Neither calculated nor measured, every value below is a machine-learned model's estimate of what the named method would find. Some random noise has been added.

Question: For the Ba(110)/MgO(001) (rock salt type) interface with 2.8e14 S atoms per square centimetre (remark: not checked against measurements), what is the relaxed separation energy per unit area in estimated r2SCAN? Answer: 0.0 J/m^2.
If estimated r²SCAN+rVV10 is used for Pd(001) bonded to RuO2(110) (rutile type) with O at a coverage of 1/2 ML in between (remark: this method has passed no lab check, and failed one on pairs that react), the resulting work of separation after relaxation is 2.3 J/m^2.
Using estimated r2SCAN, we find that the separation energy per unit area (after relaxation, impurity kept on the side that minimizes the energy) for the Pd(001)/ZrO2(110) (polar orthorhombic hafnia structure) stack with 4.5 H atoms per square nanometre between the layers (remark: not checked against measurements) is 0.96 J/m^2.
As for Ag(001) deposited over O at 0.15 monolayer coverage on WO2(111) (tugarinovite type) (remark: not checked against measurements), the separation energy per unit area (after relaxation, impurity kept on the side that minimizes the energy) with estimated r2SCAN comes out at 0.9 J/m^2.
Question: For Pt-ended PtCoO2(0001) (delafossite type) coated with Rh(111), with 6.3e14 C atoms per square centimetre at the boundary (remark: not checked against measurements), what is the film-substrate work of separation (including relaxation, with the impurity remaining on the surface where it is more stable) in estimated r2SCAN? Answer: about 4.4 J/m^2.
Next is the CuAu(101)/Nb2C(01-11) (anti-CdI2 type) interface after the addition of Ti at an areal density of 7.5 nm^-2 (remark: not checked against measurements), where estimated r2SCAN puts the work of separation after relaxation at 3.3 J/m^2.
For the relaxed separation work (lower of the values for leaving the impurity on the film or on the substrate) for the Cr(110)-on-Zr-ended Zr2SnC(0001) (211 MAX type) interface carrying 0.12 ML of O (remark: not checked against measurements), the estimated r2SCAN value is 3.79 J/m^2.
With exchange and correlation described by estimated r2SCAN, the relaxed work of separation (impurity left on the energetically preferred surface) for W(110) on V-ended V3Si(001) (A15 type) with 1/4 ML of S where the two meet (remark: not checked against measurements) is 2.49 J/m^2.
The table lists the estimated r2SCAN relaxed separation work for a film of NiAl(110) on LaAlO3(10-10) (rhombohedral perovskite type) with an amount of N equivalent to 0.17 ML at the interface (remark: not checked against measurements) as 0.9 J/m^2.
Our estimated r²SCAN+rVV10 estimate of the work of separation after relaxation for Pt(001) bonded to SiO2(101) (α-cristobalite structure) with F at a coverage of 1.17 ML in between (remark: this method failed a lab check: a work of adhesion's change between two substrates) is 0.9 J/m^2.
Based on estimated r2SCAN, the work of adhesion (energy per area to part the interface into relaxed surfaces, leaving the impurity where the energy is lower) for the Cr(110)/SiO2(101) (α-cristobalite structure) junction incorporating H at a dose of 9.0e14 cm^-2 (remark: not checked against measurements) is estimated at about 0.0 J/m^2.
Within estimated r²SCAN+rVV10, the relaxed film-substrate work of separation for a film of Sr(111) on Ta2C(01-11) (anti-CdI2 type) with Cr at a coverage of 1.33 ML at the interface (remark: this method has passed no lab check, and failed one on pairs that react) comes to 2.2 J/m^2.
Property: film-substrate work of separation (including relaxation, with the impurity remaining on the surface where it is more stable); system: a layer of Ga(010) on a substrate of Y2O3(110) (bixbyite type) with an amount of O equivalent to 1/2 ML sandwiched between them (remark: this method failed a lab check: a work of adhesion's change between two substrates); estimated r²SCAN+rVV10 value: 1.99 J/m^2.
For Ir(001) on Li2CO3(001) (zabuyelite type) with S at 9.7 atoms per nm² between them (remark: not checked against measurements), the estimated r2SCAN relaxed work of separation (cost per unit area of detaching the film, with the impurity on the more favourable face) is about 0.2 J/m^2.
With the estimated r²SCAN+rVV10 functional, the work of adhesion (energy per area to part the interface into relaxed surfaces, leaving the impurity where the energy is lower) for an interface holding 1/4 ML of F between Pd(111) and In2O3(11-20) (corundum structure) (remark: this method failed a lab check: a work of adhesion's change between two substrates) works out to 1.76 J/m^2.
For a system consisting of Mo2C(111) (ζ-Fe2N type) covered first with 1 ML of N and then with Bi(0001) (remark: not checked against measurements), the estimated r2SCAN film-substrate work of separation (including relaxation, with the impurity remaining on the surface where it is more stable) is 0.3 J/m^2.
Going by estimated r2SCAN, the separation energy per unit area (after relaxation, impurity kept on the side that minimizes the energy) for Na(110) in contact with LaAlO3(11-20) (rhombohedral perovskite type) across an interface containing O at a dose of 6.2e14 cm^-2 (remark: not checked against measurements) should be about 0.9 J/m^2.
